Machine-learning estimates, not calculations

Formula; Method; Remark; Result
CoAl(110)/CrB4(001) junction; estimated r2SCAN+rVV10; -; separation work 4.22 J/m2
TaSb2(20-1)/CaCN2(01-12) junction; estimated r2SCAN+rVV10; this method failed a lab check: work of separation; separation work 0.35 J/m2
HfRu(100)/Mo(100) junction; estimated r2SCAN+rVV10; -; separation work 6.84 J/m2
Pt3Sn(111) on Mo2N(101) (anti-anatase structure); estimated r2SCAN+rVV10; this method has passed no lab check, and failed one on pairs that react; ideal work of separation (W_sep) 3.12 J/m2
Fm-3m Co2FeAl(110) on Pm-3m SrHg(111); estimated r2SCAN+rVV10; -; separation work 1.99 J/m2
Fm-3m LaBi(100) on Pm-3m YMg(111); estimated r2SCAN+rVV10; -; separation work 1.32 J/m2
MoP(10-10)/hexagonal GaN(10-10) junction; estimated r2SCAN+rVV10; this method failed a lab check: work of separation; separation work 1.85 J/m2
PbS(100)/RbDyS2(0001) junction; estimated r2SCAN+rVV10; -; separation work 0.21 J/m2